Estimated by a model fitted to DFT

At the ML-r2SCAN+rVV10 level, P2/c GdTaO4(001) on Fdd2 Ag2O3(010) shows a work of interfacial separation of 1.7 J/m2.

At the ML-r2SCAN+rVV10 level, P63/mmc V2AlC(0001) on Fd-3m YNi2(110) shows a work of interfacial separation of 4.5 J/m2.

According to ML-r2SCAN+rVV10, tetragonal Mn3Ga(001)/tetragonal Zr3Ge(100) has a work of interfacial separation of 3.2 J/m2.

At the ML-r2SCAN+rVV10 level, orthorhombic SrRuO3(010)/tetragonal Ga2AsP(001) [zincblende (100)] (remark: this method failed a lab check: work of separation) shows a work of interfacial separation of 2.1 J/m2.

According to ML-r2SCAN+rVV10, cubic Mg2Sn(110)/monoclinic LaVO4(001) has a work of interfacial separation of 1 J/m2.

At the ML-r2SCAN+rVV10 level, Os(0001) on top of Sr-terminated SrHfO3(010) (remark: this method failed a lab check: a work of adhesion's change between two substrates) shows a work of separation (WoS) of 0.9 J/m2.

According to ML-r2SCAN+rVV10, pyrite-type CuS2(110)/orthorhombic CsPbBr3(010) (remark: this method failed a lab check: work of separation) has a work of interfacial separation of 0.3 J/m2.

At the ML-r2SCAN+rVV10 level, monoclinic CuAl(001)/B2 ErMg(100) shows a work of interfacial separation of 3.2 J/m2.

According to ML-r2SCAN+rVV10, orthorhombic TiSi(001)/hexagonal AlN(0001)A (remark: this method failed a lab check: work of separation) has a work of interfacial separation of 2.7 J/m2.

At the ML-r2SCAN+rVV10 level, Cmcm VB(111) on P63/mmc Ru(10-11) shows a work of interfacial separation of 5.7 J/m2.

According to ML-r2SCAN+rVV10, Al(111) on top of C54-structured TiSi2(111) (remark: this method has passed no lab check, and failed one on pairs that react) has a work of separation (WoS) of 1.8 J/m2.

According to ML-r2SCAN+rVV10, hexagonal NbN(10-11)/trigonal Si3N4(10-10) (remark: this method failed a lab check: work of separation) has a work of interfacial separation of 3.2 J/m2.

According to ML-r2SCAN+rVV10, P21/c MoO2(010) on Im-3m Cr(111) has a work of interfacial separation of 2.8 J/m2.

At the ML-r2SCAN+rVV10 level, orthorhombic IrGe(011)/hexagonal AuSn(10-10) shows a work of interfacial separation of 2.1 J/m2.

At the ML-r2SCAN+rVV10 level, hexagonal NbAu2(10-11)/hexagonal Mg(0001) shows a work of interfacial separation of 2.6 J/m2.

According to ML-r2SCAN+rVV10, Fd-3m ZrW2(100) on P4/mmm CoPt(001) has a work of interfacial separation of 5.6 J/m2.

At the ML-r2SCAN+rVV10 level, cubic Si(111)/rhombohedral CdCl2(0001) shows a work of interfacial separation of 0.3 J/m2.

According to ML-r2SCAN+rVV10, trigonal SrMg2N2(0001)/rhombohedral NaScO2(0001) has a work of interfacial separation of 0.6 J/m2.

According to ML-r2SCAN+rVV10, hexagonal ScB2(11-20)/CsCl-type NdCd(100) has a work of interfacial separation of 3 J/m2.

At the ML-r2SCAN+rVV10 level, B20 PdGa(100)/cubic Ca3SnO(100) (remark: this method failed a lab check: work of separation) shows a work of interfacial separation of 1.3 J/m2.

According to ML-r2SCAN+rVV10, hexagonal AuSn(10-10)/cubic YSb(100) has a work of interfacial separation of 0.9 J/m2.

According to ML-r2SCAN+rVV10, P4/mmm CuAu(001) on P63/mmc RhTe(10-10) has a work of interfacial separation of 1.9 J/m2.

At the ML-r2SCAN+rVV10 level, P4/mbm V3B2(201) on Cmcm Hf3AlN(001) shows a work of interfacial separation of 4 J/m2.

At the ML-r2SCAN+rVV10 level, P-6m2 MoP(10-10) on C2/m HgCdO2(11-1) (remark: this method failed a lab check: work of separation) shows a work of interfacial separation of 1.5 J/m2.